Neural-network predictions for materials that may not exist:

With ML-r2SCAN, we obtain for Mg2CoGa4Bi2 (space group I4/mmm) an imaginary part of the dielectric constant due to interband transitions at 1 eV of 37. Calculations on Cr4O(AsO4)2 (space group Pnma) (at 300 K) with ML-r2SCAN yield a phonon frequency below which 50% of the heat is carried of 60 cm^-1. Calculations on Ba16Al4Ga9Sn3 (space group Pmm2) with ML-r2SCAN yield a ρ × λ (best axis) of 57 ×10⁻¹⁶ Ω m². Calculations on V3Rh2Sn3 (space group P-62m) with ML-r2SCAN yield an imaginary part of the dielectric constant due to interband transitions at 1.5 eV of 32. Calculations on Sr2ZnO2Br2 (space group I4/mmm) with ML-r²SCAN+rVV10 yield a vibrational contribution to the free energy at 600 K of -148 meV per atom. Calculations on Na2VZnBr3Cl4 (space group Pnma) with ML-r²SCAN+rVV10 shifted to the HSE06 gap yield a direct optical absorption onset E_onset at 10 μm⁻¹ of 4.3 eV. Calculations on Cs4Zn2CdTe6 (space group Pccm) with ML-r²SCAN+rVV10 yield a mass-specific isochoric heat capacity at 298 K of 0.21 J/g·K. Calculations on Ba3Ag4Sn3Pb3Au6 (space group P1) with ML-r2SCAN yield an imaginary part of the dielectric constant due to interband transitions at 3 eV of 10.